{"formula": "TiP2O6Br2", "sg": "P-3m1", "case": "(0001) surface, from the bulk band edges", "xc": "ML-r2SCAN+rVV10", "ionization potential [eV]": 7.11}
{"formula": "Pd3PtS4", "sg": "P42/m", "case": "(100) surface, from the bulk band edges", "xc": "ML-HSE06", "ionization potential [eV]": 5.95}
{"formula": "MnCl2", "sg": "P-3m1", "case": "(10-10) surface, from the bulk band edges", "xc": "ML-HSE06", "ionization potential [eV]": 8.08}
{"formula": "monoclinic Ag₄FeGe₂S₇", "sg": "C2", "case": "(301̄) surface plane, from the bulk band edges", "xc": "ML-r2SCAN", "ionization potential [eV]": 5.76}
{"formula": "Ca2SiO4", "sg": "I-42d", "case": "(110) surface, from the bulk band edges", "xc": "ML-HSE06", "ionization potential [eV]": 7.30}
{"formula": "monoclinic NaHoF₄ (sodium holmium fluoride)", "sg": "C2/m", "case": "(112) surface plane, from the bulk band edges", "xc": "ML-r2SCAN", "remark": "4f levels left out", "ionization potential [eV]": 9.09}
{"formula": "tetragonal LaAl₃Te₆", "sg": "P4/ncc", "case": "(100) surface plane, from the bulk band edges", "xc": "ML-r2SCAN+rVV10", "ionization potential [eV]": 5.78}
{"formula": "Ba3Ge2MoO9", "sg": "P63/mmc", "case": "(10-10) surface, from the bulk band edges", "xc": "ML-HSE06", "ionization potential [eV]": 3.63}
{"formula": "orthorhombic Na₁₂SbAsP₂", "sg": "Pbcn", "case": "(111) surface plane, from the bulk band edges", "xc": "ML-HSE06", "ionization potential [eV]": 2.74}
{"formula": "rhombohedral Sr₃As₂S₆", "sg": "R3c", "case": "(101̄0) surface plane, from the bulk band edges", "xc": "ML-HSE06", "ionization potential [eV]": 5.63}
{"formula": "monoclinic Ba₂NbN₃", "sg": "C2/c", "case": "(001) surface plane, from the bulk band edges", "xc": "ML-HSE06", "ionization potential [eV]": 4.50}
{"formula": "monoclinic AgHgAsS₃", "sg": "Cc", "case": "(010) surface plane, from the bulk band edges", "xc": "ML-r2SCAN", "ionization potential [eV]": 6.09}
{"formula": "orthorhombic K₂ZnCl₄ (potassium zinc chloride)", "sg": "Pnma", "case": "(010) surface plane, from the bulk band edges", "xc": "ML-r2SCAN+rVV10", "ionization potential [eV]": 7.41}
{"formula": "ZnPo2S3", "sg": "Pc", "case": "(101) surface, from the bulk band edges", "xc": "ML-r2SCAN", "ionization potential [eV]": 5.31}
{"formula": "LiGe2GaS4", "sg": "I-4", "case": "(110) surface, from the bulk band edges", "xc": "ML-r2SCAN", "ionization potential [eV]": 5.56}
{"formula": "Ca5MnSe6", "sg": "C2/m", "case": "(131) surface, from the bulk band edges", "xc": "ML-r2SCAN+rVV10", "ionization potential [eV]": 4.61}
{"formula": "cubic Ba₂SmNbO₆ (barium samarium niobate)", "sg": "Fm3̄m", "case": "(111) surface plane, from the bulk band edges", "xc": "ML-HSE06", "remark": "4f levels left out", "ionization potential [eV]": 3.60}
{"formula": "ZnF2", "sg": "I4cm", "case": "(310) surface, from the bulk band edges", "xc": "ML-HSE06", "ionization potential [eV]": 10.42}
{"formula": "monoclinic Al₆As₄O₁₅", "sg": "C2/c", "case": "(311) surface plane, from the bulk band edges", "xc": "ML-HSE06", "ionization potential [eV]": 7.52}
{"formula": "TmNb3MoS8", "sg": "P63/mmc", "case": "(20-21) surface, from the bulk band edges", "xc": "ML-r2SCAN+rVV10", "remark": "4f levels left out", "ionization potential [eV]": 4.82}
{"formula": "rhombohedral Cu₄Hf₇S₁₆", "sg": "R3̄m", "case": "(0001) surface plane, from the bulk band edges", "xc": "ML-r2SCAN", "ionization potential [eV]": 5.23}
{"formula": "AlPO4", "sg": "P-1", "case": "(104) surface, from the bulk band edges", "xc": "ML-r2SCAN", "ionization potential [eV]": 8.39}
{"formula": "Sc4Ag4Te3Se4S", "sg": "C2/c", "case": "(100) surface, from the bulk band edges", "xc": "ML-HSE06", "ionization potential [eV]": 5.26}
{"formula": "orthorhombic SrMg₃B₃WSeN₇", "sg": "Pmc2₁", "case": "(130) surface plane, from the bulk band edges", "xc": "ML-HSE06", "ionization potential [eV]": 5.42}
{"formula": "rhombohedral Mn₂O₃ (manganese sesquioxide)", "sg": "R3̄c", "case": "(101̄4) surface plane, from the bulk band edges", "xc": "ML-r2SCAN", "ionization potential [eV]": 5.64}
{"formula": "Zn3V4(AsO4)6", "sg": "P-1", "case": "(001) surface, from the bulk band edges", "xc": "ML-r2SCAN+U", "ionization potential [eV]": 6.15}
{"formula": "vacancy-ordered double perovskite cesium hexaiodostannate", "case": "(331) surface plane, from the bulk band edges", "xc": "ML-r2SCAN+rVV10", "ionization potential [eV]": 6.05}
{"formula": "monoclinic Ba₄Sr₂Ti₃S₁₂", "sg": "C2/c", "case": "(011) surface plane, from the bulk band edges", "xc": "ML-r2SCAN+rVV10", "ionization potential [eV]": 5.26}
{"formula": "tetragonal V₂O₂ClF", "sg": "I4/m", "case": "(101) surface plane, from the bulk band edges", "xc": "ML-r2SCAN+U", "ionization potential [eV]": 5.96}
{"formula": "cubic BiRhS", "sg": "P2₁3", "case": "(100) surface plane, from the bulk band edges", "xc": "ML-r2SCAN+rVV10", "ionization potential [eV]": 4.92}
{"formula": "BaP", "sg": "C2/m", "case": "(20-1) surface, from the bulk band edges", "xc": "ML-HSE06", "ionization potential [eV]": 2.11}
{"formula": "monoclinic Tl₃In₂(PO₄)₃", "sg": "C2/c", "case": "(010) surface plane, from the bulk band edges", "xc": "ML-HSE06", "ionization potential [eV]": 7.18}